Estimated by a model fitted to DFT

Q: What does ML-predicted HSE06 give for the interstitial As atom in charge state -1 in fluorite CaF2?
A: The migration barrier is 0.71 eV.

Task: estimate the ML-predicted HSE06 result for Ni_int [+3] in Al2O3 [R-3c] (corundum).
Answer: kinetic barrier to long-range diffusion 3.29 eV

Q: What does estimated r2SCAN give for Se(i) [+2] in InGaAs2 [P-4m2] (ordered zinc-blende)?
A: The migration energy is 1.01 eV.

Task: estimate the ML-r2SCAN result for vacancy-assisted Mg on Nb sites (with V_Nb) in Nb [Im-3m] (bcc).
Answer: migration enthalpy 0.92 eV

Q: What does ML-estimated r2SCAN give for W(Ge) diffusing via V(Ge) [-2] in GeO2 (rutile)?
A: The energy barrier for diffusion (excluding formation) is 3.31 eV.

Q: What does ML-estimated r2SCAN give for N in interstitial configuration carrying total charge +3 in 4H-SiC?
A: The energy barrier for diffusion (excluding formation) is 2.21 eV.

Q: What does ML-predicted r²SCAN give for interstitial vanadium diffusion in hafnium orthosilicate [#141] (zircon-type, net charge 0)?
A: The migration barrier is 0.84 eV.

Q: What does surrogate r2SCAN give for interstitial Si carrying total charge +2 in AlAs (zinc-blende)?
A: The kinetic barrier to long-range diffusion is 1.02 eV.

Task: estimate the estimated r2SCAN result for sodium hopping via vacancies in ZrN [Fm-3m] (rock-salt, on Zr's site, paired with a vacancy of Zr).
Answer: activation energy for migration 3.78 eV

Task: estimate the ML-predicted r2SCAN result for vanadium migration by the interstitial mechanism in Ga2O3 [C2/m] (β-phase, charge +2).
Answer: migration barrier 1.09 eV

Q: What does estimated r2SCAN give for O migration by the vacancy mechanism in ZnTe [F-43m] (zinc-blende, on Te's site, paired with a vacancy of Te, charge +2)?
A: The migration energy is 1.56 eV.

Task: estimate the surrogate r2SCAN result for Ga on interstitial sites, q = -1 in MoS2 (bulk 2H).
Answer: long-range migration barrier 1.21 eV

Task: estimate the ML-estimated HSE06 result for Ti_Zn with a neighbouring V_Zn [0] in ZnO [P63mc] (wurtzite).
Answer: migration barrier 1.46 eV

Q: What does ML-r2SCAN give for Lu atom at an interstitial site, q = +3 in HfO2 [Pca21] (polar orthorhombic)?
A: The migration barrier is 2.49 eV.

Task: estimate the surrogate r2SCAN result for diffusion of interstitial vanadium in zinc blende boron arsenide [F4̄3m, No. 216] (2+ charge state).
Answer: migration barrier 2.81 eV

Q: What does surrogate r2SCAN give for As_i with charge +1 in BeO (wurtzite)?
A: The kinetic barrier to long-range diffusion is 1.24 eV.

Q: What does ML-estimated r2SCAN give for Be interstitial with charge 0 in WS2 (bulk 2H)?
A: The migration barrier is 0.86 eV.

Q: What does ML-estimated r2SCAN give for migration of interstitial Hf in AlN [P63mc] (wurtzite, charge +2)?
A: The migration barrier is 1.99 eV.

Task: estimate the estimated r2SCAN result for K hopping via vacancies in CdTe [F-43m] (zinc-blende, on Cd's site, paired with a vacancy of Cd, charge -3).
Answer: migration energy 1.54 eV

Task: estimate the surrogate r2SCAN result for N atom at an interstitial site with charge -1 in HfZrO4 [Pc] (ordered ferroelectric).
Answer: migration barrier 0.87 eV

Task: estimate the surrogate HSE06 result for S(i) in the 0 charge state in Y2O3 [Ia-3] (bixbyite).
Answer: kinetic barrier to long-range diffusion 1.4 eV

Task: estimate the estimated HSE06 result for W_int^+2 in silicon.
Answer: kinetic barrier to long-range diffusion 1.69 eV

Task: estimate the ML-predicted r2SCAN result for I_Ta bound to a nearest-neighbour Ta vacancy in bcc Ta.
Answer: migration barrier 1.12 eV

Q: What does ML-r2SCAN give for the Ti_Y–V_Y complex with charge -2 in rhombohedral YOF?
A: The migration energy is 3.12 eV.